Estimates from a network trained on simulations (not first-principles results).

Calculations on Sr0.5Pb0.5HfO3/BaZr0.25Ti0.75O3 on SrSnO3(001) with an ML model of a dielectric-dependent hybrid+SOC (remark: this method failed a lab check) yield an E_v(first layer) - E_v(second layer) of 0.8 eV.
With ML-HSE06+SOC, we obtain for an In₀.₄₃₇₅Al₀.₅₆₂₅As₀.₄₃₇₅Sb₀.₅₆₂₅/In₀.₉₃₇₅Ga₀.₀₆₂₅As₀.₃₁₂₅P₀.₆₈₇₅ heterostructure (substrate: GaSb(001)) (remark: this method failed a lab check) an E_c(second layer) - E_c(first layer) of -0.7 eV.
With ML-DFT-r2SCAN, we obtain for Ba₂AuIn₂ (C2/c) a predicted band gap of 0.0 eV.
Calculations on SrTi0.75Ge0.25O3/KTaO3 on AgTaO3(001) with an ML model of a dielectric-dependent hybrid+SOC (remark: this method failed a lab check) yield an E_v(first layer) - E_v(second layer) of 0.4 eV.
With ML-GW (G0W0 from HSE06), we obtain for LiNa13LaTcSi4O20 (I-4) a predicted band gap of 3.7 eV.
Calculations on Ba₃Si₄ (P4̄m2) with ML-r²SCAN+rVV10 yield a formation energy of -0.5 eV/atom.
Calculations on CaMoO₄ (calcium molybdenum oxide) (C222₁) with ML-r²SCAN and HSE06 yield an optical dielectric constant of 3.3.
Calculations on PbSn₃S₄ (P2₁/m) with ML-r²SCAN+rVV10 yield a formation energy of -0.5 eV/atom.
Calculations on amorphous Mn45H55 at 2.166 g/cm³ with ML-r²SCAN+rVV10 (remark: a learned potential made the glass) yield a formation energy of 0.0 eV/atom.
Calculations on a film of Ir₂P on InP(001) with ML-DFT-r2SCAN yield a specific interface energy γ_i of 0.8 J/m².
With ML-DFT-r2SCAN, we obtain for Mg3TeO6 (Cmmm) an average lattice thermal conductivity κ_L at room temperature without isotope scattering (Boltzmann transport equation, r2SCAN) of 10 W/m·K.
Calculations on the H interstitial in Al₂Mo₃O₁₂ (aluminium molybdate) (Pbcn) with ML-DFT-HSE06 (remark: further charges may be stable) yield a trap level E_t − E_v (0/-) of 5.1 eV.